ML estimates

[ML-r²SCAN] Ag-Al compound Ag8Al3 in C2/m, (31-2) facet: work function = 4.6 eV
[ML-r²SCAN] Y2Ir6B (yttrium iridium boride) in Fm-3m: formation energy = -0.7 eV per atom
[ML-r2SCAN+rVV10] Sb2Te(0001) [P-3m1]/selenium(10-10) [P3_121] junction, fit 2 (remark: this method failed a lab check): work of separation = 0.3 J/m²
[ML-r²SCAN] AlCr3VSe8 in Cm: electronic permittivity = 12
[ML-r2SCAN+rVV10 with HSE06 band edges] La3CuSiSe7 in P6_3, lanthanum vacancy defect, in the growth that favours it most (remark: further charges may be stable): formation energy with Fermi level in mid gap = 1.3 eV
[ML-r2SCAN with HSE06's shift] amorphous PbS4 (remark: a learned potential made the glass; this method failed a lab check): estimated Tauc gap = 1.5 eV
[ML-r²SCAN] NaCaP3O9 in P-1: estimated band gap = 6.4 eV
[an ML model of the study of adsorption in HSE06 (starting from r2SCAN's structures)] C26K26O2N10S14 in P-1, (001) surface: adsorption energy of H2O by HSE06 = -0.6 eV
[ML-r2SCAN+rVV10 with HSE06 band edges] 1L-h-BN/palladium(100) interface (remark: this method failed a lab check): electron barrier = 2.9 eV
[ML-r²SCAN] La-Co-Ni compound La5Co2Ni in I4/mcm: estimated band gap = 0.0 eV
[ML-r2SCAN+rVV10] NiCoMnMo4B7N7S8Cl6 in P3: estimated band gap = 0.3 eV
[ML-r2SCAN+rVV10] ScAs3S6 in C2/m: hole mass = 0.9 m_e